Formula & Space group & Functional & E$_{form}$ (SOC) [eV atom⁻¹] \\
\hline
CoSnF$_7$ & No. 14 & ML-r2SCAN+U+rVV10 & -2.4 \\